orthorhombic LaCaCo10 (Pmmm); ML-r2SCAN meta-GGA; ħω_p: 3.71 eV
Mg2SnGa4 (P1); ML-r2SCAN meta-GGA; ħω_p: 3.81 eV
monoclinic La4Ag2Pd9Rh9 (P2_1/m); ML-r2SCAN meta-GGA; ħω_p: 2.92 eV
trigonal CaFe2B6 (P-3m1); ML-r2SCAN meta-GGA; ħω_p: 1.72 eV
tetragonal Y2Nb2Ge2C (I4/mmm); ML-r2SCAN meta-GGA; ħω_p: 2.92 eV
tetragonal KIrPtGeAs (P-42m); ML-r2SCAN meta-GGA; ħω_p: 4.14 eV
rhombohedral Y4Rh2Pd (R-3m); ML-r2SCAN meta-GGA; ħω_p: 4.05 eV
orthorhombic Zr8ScC3N12 (Pmna); ML-r2SCAN meta-GGA; unscreened plasma frequency ωp from the r²SCAN functional: 2.47 eV
monoclinic Y2Mn3Si2Ge2Ru (C2/m); ML-r2SCAN meta-GGA; ħω_p: 1.72 eV
tetragonal TiRu4Sn3 (I4/mmm); ML-r2SCAN meta-GGA; ħω_p: 2.50 eV
monoclinic LaMg2Sn2 (P2_1/m); ML-r2SCAN meta-GGA; ħω_p: 3.20 eV
rhombohedral SrPd4ZnSn2 (R-3m); ML-r2SCAN meta-GGA; ħω_p: 5.62 eV
rhombohedral Y3Co8Ga (R3m); ML-r2SCAN meta-GGA; ħω_p: 2.58 eV
Ti8Mo3Ir4W (Amm2); ML-r2SCAN meta-GGA; ħω_p: 3.88 eV
cubic WRhPt3 (P-43m); ML-r2SCAN meta-GGA; ħω_p: 4.10 eV
BaScAl2 (P4/mmm); ML-r2SCAN meta-GGA; ħω_p: 3.76 eV